Compound, Symmetry, Functional, Result
Er₂MoO₆, P2/c, ML-r2SCAN+rVV10, shear modulus 80 GPa
Ba2PdS3, Pnma, ML-r2SCAN+rVV10, mean electron effective mass 0.82 m_e